Approximate values from a learned model for possibly hypothetical materials

We ran ML-r²SCAN on RuSiW (space group Pnma, No. 62) and found that its modulus of rigidity (G) is 105 GPa.